Q: What does ML-r2SCAN give for AgCu3F7 (space group P-1) (at 300 K)?
A: The lattice thermal conductivity is 1.26 W/(m K).

Q: What does ML-r2SCAN+U give for NiScGaO₄ (space group Imma) (300 K)?
A: The lattice thermal conductivity is 29.1 W/(m K).

Q: What does ML-r2SCAN give for FeAl₂N₃ (space group Cm) (300 K)?
A: The lattice thermal conductivity is 88 W/(m K).

Q: What does ML-r2SCAN give for Sr₃InH₃IBr₃ (space group C2/c) (300 K)?
A: The lattice thermal conductivity is 0.82 W/(m K).

Task: estimate the ML-r2SCAN+rVV10 result for NaAgGa₂Te₄ (space group I4̄) (300 K).
Answer: lattice thermal conductivity 0.75 W/(m K)

Q: What does ML-r2SCAN give for Eu₂Lu₂MnZnF₉ (space group P4/nmm) (300 K)?
A: The lattice thermal conductivity is 1.76 W/(m K).

Q: What does ML-r2SCAN+U give for CoZrO3 (space group I212121) (at 300 K)?
A: The lattice thermal conductivity is 6.3 W/(m K).

Q: What does ML-r2SCAN+U give for Tl₂Nb₆CaCl₁₈ (space group R3̄) (300 K)?
A: The lattice thermal conductivity is 0.45 W/(m K).

Q: What does ML-r2SCAN give for Y₄AlRhO₉ (space group P2₁) (300 K)?
A: The lattice thermal conductivity is 3.39 W/(m K).

Task: estimate the ML-r2SCAN+U result for YTmCr₂O₆ (space group P1) (300 K).
Answer: lattice thermal conductivity 7.9 W/(m K)

Task: estimate the ML-r2SCAN+rVV10 result for Cs8HfAg2Te4S3 (space group P-1) (at 300 K).
Answer: lattice thermal conductivity 0.37 W/(m K)

Task: estimate the ML-r2SCAN+rVV10 result for LiAgAl₂Te₄ (space group I4̄) (300 K).
Answer: lattice thermal conductivity 2.71 W/(m K)

Task: estimate the ML-r2SCAN result for Ba₆Ti₂SiPoO₁₄ (space group P3m1) (300 K).
Answer: lattice thermal conductivity 1.20 W/(m K)

Q: What does ML-r2SCAN give for LiAg₃Ru₂O₆ (space group C2/m) (300 K)?
A: The lattice thermal conductivity is 9.6 W/(m K).

Task: estimate the ML-r2SCAN result for LiBa3TaO6 (space group R-3c) (at 300 K).
Answer: lattice thermal conductivity 1.54 W/(m K)

Task: estimate the ML-r2SCAN+U result for Ba₃Ge₂TcO₉ (space group P2₁) (300 K).
Answer: lattice thermal conductivity 1.76 W/(m K)

Q: What does ML-r2SCAN+rVV10 give for Ca₂PtS₃ (space group Pnma) (300 K)?
A: The lattice thermal conductivity is 2.36 W/(m K).

Q: What does ML-r2SCAN+rVV10 give for CuWTeO₆ (space group Pmn2₁) (300 K)?
A: The lattice thermal conductivity is 2.80 W/(m K).

Q: What does ML-r2SCAN give for SbOH₃ (space group P2₁2₁2₁) (300 K)?
A: The lattice thermal conductivity is 1.53 W/(m K).

Q: What does ML-r2SCAN+rVV10 give for KTiTe₂ (space group R3̄m) (300 K)?
A: The lattice thermal conductivity is 2.57 W/(m K).

Task: estimate the ML-r2SCAN result for Sr₄MgSi₂N₆ (space group Fddd) (300 K).
Answer: lattice thermal conductivity 3.9 W/(m K)

Q: What does ML-r2SCAN give for hafnium germanate (space group I4₁/a) (300 K)?
A: The lattice thermal conductivity is 12.3 W/(m K).

Task: estimate the ML-r2SCAN+U result for CoAlO₃ (space group C2/c) (300 K).
Answer: lattice thermal conductivity 48 W/(m K)

Task: estimate the ML-r2SCAN result for SnB₅O₇F₃ (space group Cmc2₁) (300 K).
Answer: lattice thermal conductivity 1.37 W/(m K)

Q: What does ML-r2SCAN give for BiAs₂O₆ (space group P3̄1m) (300 K)?
A: The lattice thermal conductivity is 6.4 W/(m K).

Task: estimate the ML-r2SCAN+rVV10 result for AgMg₂AlSe₄ (space group Cm) (300 K).
Answer: lattice thermal conductivity 1.26 W/(m K)

Q: What does ML-r2SCAN give for CaGe₇N₁₀ (space group Pc) (300 K)?
A: The lattice thermal conductivity is 5.1 W/(m K).

Q: What does ML-r2SCAN give for NaSr₂(O₂)₃ (space group Pm) (300 K)?
A: The lattice thermal conductivity is 2.14 W/(m K).

Q: What does ML-r2SCAN+rVV10 give for Ba2Al2CrGa3Te11 (space group P-1) (at 300 K)?
A: The lattice thermal conductivity is 0.74 W/(m K).

Q: What does ML-r2SCAN+rVV10 give for Rb2PtI6 (space group Fm-3m) (at 300 K)?
A: The lattice thermal conductivity is 0.37 W/(m K).

Q: What does ML-r2SCAN give for Dy₃CuSeS₇ (space group P6₃) (300 K)?
A: The lattice thermal conductivity is 1.31 W/(m K).

Task: estimate the ML-r2SCAN+U result for NiVSbO6 (space group Pbcn) (at 300 K).
Answer: lattice thermal conductivity 8.5 W/(m K)